Surrogate-model predictions

ML-estimated r²SCAN+rVV10 predicts that cubic Ti2C (111) on a hexagonal Si3N4 (10-10) substrate (remark: this method failed a lab check: work of separation) has a work of separation of 4.4 J m-2.
ML-estimated r²SCAN+rVV10 predicts that Na (110) deposited on Sr-terminated SrVO3 (001) (remark: this method has passed no lab check, and failed one on pairs that react) has a work of separation of 0.46 J m-2.
ML-estimated r²SCAN+rVV10 predicts that Re (0001) deposited on W2C (111) (remark: this method has passed no lab check, and failed one on pairs that react) has a work of separation of 4.44 J m-2.
ML-estimated r²SCAN+rVV10 gives orthorhombic Zr2Se (010) on a tetragonal TbVO4 (100) substrate (remark: this method failed a lab check: work of separation) a work of separation of 2.02 J m-2.
ML-estimated r²SCAN+rVV10 gives P63/mmc MoS2(0001) on R-3m B6As(0001) a work of separation of 1.33 J m-2.
ML-estimated r²SCAN+rVV10 predicts that R-3m Bi4Te3(10-14) on P63mc MgTe(10-10) has a work of separation of 0.52 J m-2.
ML-estimated r²SCAN+rVV10 predicts that cubic PmPo (100) on a hexagonal LaBr3 (11-20) substrate (remark: this method failed a lab check: work of separation) has a work of separation of 0.59 J m-2.
ML-estimated r²SCAN+rVV10 predicts that tetragonal V3S (110) on a cubic AlSb (100) substrate (remark: this method failed a lab check: work of separation) has a work of separation of 1.82 J m-2.
ML-estimated r²SCAN+rVV10 predicts that TiN(001) on TiC(110) (rock salt structure) (remark: this method has passed no lab check, and failed one on pairs that react) has a work of separation of 3.14 J m-2.
ML-estimated r²SCAN+rVV10 gives P63/mcm Zr5Si3(10-11) on I41md NbP(101) a work of separation of 3.6 J m-2.
ML-estimated r²SCAN+rVV10 gives tetragonal ZrS (001) on a cubic FeNi3 (111) substrate a work of separation of 1.87 J m-2.
ML-estimated r²SCAN+rVV10 gives TiN (001) deposited on WO3 (−101) (remark: this method failed a lab check: a work of adhesion's change between two substrates) a work of separation of 1.38 J m-2.
ML-estimated r²SCAN+rVV10 predicts that cubic PdCu3 (110) on a tetragonal ZnP2 (001) substrate (remark: this method failed a lab check: work of separation) has a work of separation of 2.19 J m-2.
ML-estimated r²SCAN+rVV10 predicts that tetragonal MnPd (001) on a cubic ScRh3 (110) substrate has a work of separation of 4.66 J m-2.
ML-estimated r²SCAN+rVV10 predicts that P63/mcm Ti5Si3(10-11) on Cmcm ScSi(010) has a work of separation of 2.83 J m-2.
ML-estimated r²SCAN+rVV10 predicts that cubic PaAs (100) on a tetragonal Nb5Te4 (100) substrate has a work of separation of 0.4 J m-2.